These calculated values have been blurred a little, so none is exact.

When a BiOCl/CdI<sub>2</sub> van der Waals heterostructure (remark: this method failed a lab check: barrier for holes) is treated with approximate r²SCAN+rVV10 with HSE06 band edges, the hole barrier from the lower sheet into the upper is about 1.59 eV.
The approximate HSE06 + spin-orbit coupling prediction for the segregation energy from the bulk of Sb for Ge in plane 1 (site 4, with 2 Ti, 2 Ge and 1 Si as neighbours) at a contact of amorphous Ti0.33(Si,Ge)0.67 on Si0.5Ge0.5, sample 2 is about -1.46 eV.
The approximate HSE06 + spin-orbit coupling electron barrier from the first layer into the second for the In<sub>0.5</sub>Al<sub>0.5</sub>As<sub>0.625</sub>Sb<sub>0.375</sub>/In<sub>0.25</sub>Al<sub>0.3125</sub>Ga<sub>0.4375</sub>As heterojunction grown on InP(001) is about -0.20 eV.
Based on approximate r²SCAN+rVV10 with HSE06 band edges, the valence offset (film less substrate) for I41/a SrMoO4(001) on Fm-3m NaCl(100) is estimated at -0.11 eV.
The value we adopt for the approximate HSE06 binding energy (positive if they attract) (between neutral defects) of an oxygen–aluminum defect pair (O<sub>C</sub>–Al<sub>Si</sub>) in 4H-silicon carbide is about 3.20 eV.
Density functional theory with approximate HSE06 puts the transition level below conduction band (-1/-2) for a tantalum–strontium defect pair (Ta<sub>Hf</sub>–Sr<sub>Hf</sub>) in polar orthorhombic hafnium oxide (Pca2<sub>1</sub>) at about 1.20 eV.
The value we adopt for the approximate r²SCAN upper bound on the migration barrier (in all three dimensions) of vacancy-assisted diffusion of substitutional carbon on oxygen sites in gallium oxide (C2/m, β-phase, neutral) is about 3.4 eV.
Next is N substituting for As at the AlAs/GaAs(001) heterointerface (1.56×10¹⁴ cm⁻²), where approximate HSE06 puts the segregation energy (from the interior of GaAs) at about -1.2 eV.
The electron barrier from the first layer into the second that approximate HSE06 + spin-orbit coupling assigns to the In<sub>0.625</sub>Al<sub>0.25</sub>Ga<sub>0.125</sub>As/In<sub>0.125</sub>Ga<sub>0.875</sub>As<sub>0.5</sub>Sb<sub>0.5</sub> heterojunction grown on InP(001) is about -0.02 eV.
Using approximate HSE06, we find that the partition energy (inside Si less inside Si0.75Ge0.25) for interstitial Cl at the Si/Si<sub>0.75</sub>Ge<sub>0.25</sub>(001) interface (1.66×10¹⁴ cm⁻²) (remark: the alloy is an ordered stand-in) is 0.0 eV.
The approximate r²SCAN solute-vacancy binding energy (positive if they attract) for vacancy-assisted diffusion of substitutional tungsten on niobium sites in niobium (Im-3m, bcc) is about 0.06 eV.
